A dilute Sc impurity in Au (gold) (Fm3̄m) was studied in ML-r²SCAN, where its heat of solution from its element equals -2.52 eV.
amorphous La₀.₄₉Ta₀.₄₃Hf₀.₀₈O₁.₉₇ was studied in ML-r²SCAN+rVV10 (remark: a learned potential made the glass), where its density equals 7.33 g/cm³.
amorphous Lu44Ga31B25 oxide was studied in ML-r²SCAN+rVV10 (remark: a learned potential made the glass), where its density equals 6.60 g/cm³.
Within ML-HSE06+SOC, In₀.₂₅Ga₀.₇₅P/In₀.₃₁₂₅Al₀.₆₈₇₅P on a (001) Si substrate (remark: this method failed a lab check) is found to have a hole barrier from the first layer into the second of 0.34 eV.